Estimated by a model fitted to DFT

formula; method; remark; work of separation [J/m2]
Ba5Ta4O15(0001) covered by SrTl(111); surrogate r2SCAN+rVV10; this method failed a lab check: work of separation; 1.5
SnSe(100) [Pnma] covered by KNdS2(0001); surrogate r2SCAN+rVV10; -; 0.3
NbPd3(001) covered by Au(111); surrogate r2SCAN+rVV10; -; 3.4
Ru(0001) covered by LuIr2(100); surrogate r2SCAN+rVV10; -; 4.2